According to ML-r2SCAN meta-GGA, GeTeAs2Pb3Se6O5 in P-1 has an isotopically pure average lattice thermal conductivity at 300 K (r2SCAN, BTE) of 0.47 W m-1 K-1.

According to ML-r2SCAN+rVV10, KGdMnTe3 in P4_322 (for T = 300 K) has a lattice contribution to thermal conductivity in the isotopically pure limit of 0.96 W m-1 K-1.